Surrogate-model predictions for materials that may not exist.

ML-r²SCAN run on orthorhombic HfZnAl2 in No. 63, (130) surface finished: work function φ = 4.26 eV